ML-DFT (r2SCAN) predicts that Na2O12RaSi2Ti3 [I-42m, no. 121] has a κL (avg., isotopically pure, 300 K, r2SCAN-BTE) of 2.44 W/(m K).
ML-r²SCAN+rVV10 with HSE06 band edges gives an iridium(111)/yttrium tantalate (−111) stack an n-type SBH of 2.41 eV.
ML-r²SCAN+rVV10 predicts that the (001) surface of Ba2SrB2S6 [C2/m] has an ionization potential of 5.00 eV.
ML-DFT (r2SCAN) gives the CoN2Re(100) surface [Pmm2, no. 25] a surface energy of 1.95 J m⁻².
ML-DFT (r2SCAN) predicts that glassy ZrO2-HfO2-SiO2-BaO (molar ratio 77:11:6:6) (remark: a learned potential made the glass) has a static relative permittivity of 21.0.
ML-DFT (r2SCAN) gives amorphous Ba46Ti42Si12 oxynitride with 11% N (remark: a learned potential made the glass) a static relative permittivity of 15.1.
ML-r²SCAN with HSE06 band edges predicts that a N substitutional on O in Hf3O8Te [I-42m, no. 121] (at the defect's most favorable μ limit) (remark: further charges may be stable) has an E_form (EF at midgap) of 2.79 eV.
ML-r²SCAN+rVV10 predicts that glassy Ta2O5-ZrO2 (molar ratio 68.1:31.9) (remark: a learned potential made the glass) has a tensile modulus of 98 GPa.